# Values estimated by a neural network for materials that may not exist (not first-principles results)

Crystal; Symmetry; Functional; Hole eff. mass [m₀]
HfSb2O6I2; P-3m1; ML-r²SCAN+rVV10; 1.07